Estimates, from a fitted model

# ML-estimated electron effective mass [m₀]; ML-estimated melting point [K]; ML-estimated shear modulus [GPa]
GaInNi3O6: 0.30, 2043, 70
K5Sb8: 0.32, 812, 9
Zn0.22Hg0.78S: 0.08, 1173, 19
B4C7Ca2Ge3: 0.57, 1746, 76
In0.5B0.5N (P6_3mc): 0.30, 1616, 100
Mg1.45In1.045Al0.055Sn0.45O4: 0.30, 2056, 75
Al2Fe2.83Co0.17Si3: 2.2, 1462, 100
BiCl5CoLi2Te: 6.0, 721, 11